Within ML-HSE06 + spin-orbit coupling, In0.1875Ga0.8125As0.3125P0.6875/Hg0.4375Zn0.5625S on Si0.25Ge0.75(001) (remark: this method failed a lab check) is found to have a VBO (first layer − the second layer) of 0.75 eV. The zinc–gallium anti-site defect pair in monoclinic BaGa₄O₉Zn₂ (C2/c) (charge: 0) was studied in ML-r²SCAN, where its formation energy of a pair of neighbouring anti-site defects equals 0.79 eV.